Ca4InSbPd5Rh3 (C2/m, No. 12) / ML-r²SCAN / compression modulus 102 GPa
CuScS2 (P3m1), Sb on Sc's site / ML-HSE (remark: further charges may be stable) / (+/0) donor level above the valence band 0.55 eV
monolayer antimonene supported on nickel (111) / ML-r2SCAN+rVV10 with HSE06 band edges (remark: this method failed a lab check) / electron injection barrier 0.89 eV
C6H16O4SMg (P1) / ML-r2SCAN+rVV10 / me* 2.23 m0